Estimated by a model fitted to DFT

rhombohedral cesium oxide (0001) deposited on tetragonal Sr₄P₂O(101) by ML-r²SCAN+rVV10 → work of separation 0.41 J/m²
hexagonal beryllium(0001) deposited on tetragonal tin(101) by ML-r²SCAN+rVV10 → work of separation 1.39 J/m²
Fm-3m Co2MnGe(111) on Pm-3m Ni3Ge(100) by ML-r²SCAN+rVV10 → work of separation 4.85 J/m²
Pm-3n Mo3Ge(100) on Pnma ScAlO3(100) by ML-r²SCAN+rVV10 (remark: this method failed a lab check: work of separation) → work of separation 1.87 J/m²